Surrogate-model predictions

ML-predicted r²SCAN+rVV10 run on I4/mmm Ca4As2O(001) on P42/nmc HfO2(001) finished: work of separation W_sep = 0.9 J/m²
ML-predicted r²SCAN+rVV10 run on corundum-type Cr₂O₃(01-12) with a hexagonal Ti₂GaC(0001) overlayer (remark: this method failed a lab check: work of separation) finished: work of separation W_sep = 4.5 J/m²
ML-predicted r²SCAN+rVV10 run on orthorhombic ZrPtGe(100) with a cubic LaRu₂(110) overlayer finished: work of separation W_sep = 4 J/m²
ML-predicted r²SCAN+rVV10 run on hexagonal MoSe₂(0001) with a tetragonal CsAgO(100) overlayer finished: work of separation W_sep = 0.2 J/m²
ML-predicted r²SCAN+rVV10 run on tetragonal Ti₂N(110) with a tetragonal ZrSiSe(001) overlayer finished: work of separation W_sep = 2.1 J/m²
ML-predicted r²SCAN+rVV10 run on R-3c Ni3C(11-23) on P63/mmc Mg(0001) finished: work of separation W_sep = 2.9 J/m²
ML-predicted r²SCAN+rVV10 run on P63mc CdS(10-10) on R-3m KYS2(0001) finished: work of separation W_sep = 0.4 J/m²
ML-predicted r²SCAN+rVV10 run on cubic NaBr(110) with an orthorhombic Zr₃AlN(021) overlayer (remark: this method failed a lab check: work of separation) finished: work of separation W_sep = 0.8 J/m²